According to ML-r2SCAN+rVV10, amorphous Sb22Sn4Ge9Se65 (remark: a learned potential made the glass) has an E-modulus of 18 GPa.
According to ML-r2SCAN+rVV10, amorphous Ta$_{0.97}$Si$_{0.03}$O$_{2.48}$ (remark: a learned potential made the glass) has an E-modulus of 91 GPa.
According to ML-r2SCAN+rVV10, amorphous Ta98Ti2 oxide (remark: a learned potential made the glass) has an E-modulus of 93 GPa.
According to ML-r2SCAN+rVV10, amorphous Sr$_{0.38}$Mg$_{0.32}$Al$_{0.3}$O$_{1.15}$ (remark: a learned potential made the glass) has an E-modulus of 83 GPa.
At the ML-r2SCAN+rVV10 level, amorphous Ge$_{0.09}$Si$_{0.22}$Se$_{0.69}$ (remark: a learned potential made the glass) shows an E-modulus of 12 GPa.
According to ML-r2SCAN+rVV10, amorphous Ni77Y23 oxide (remark: a learned potential made the glass) has an E-modulus of 104 GPa.
According to ML-r²SCAN, amorphous Co68Al27W5 (remark: a learned potential made the glass; the modulus is about 15% above a fully relaxed glass's) has an E-modulus of 162 GPa.
At the ML-r2SCAN+rVV10 level, amorphous Cu$_{0.85}$N$_{0.15}$ (1.775 g/cm3) (remark: a learned potential made the glass) shows an E-modulus of 72 GPa.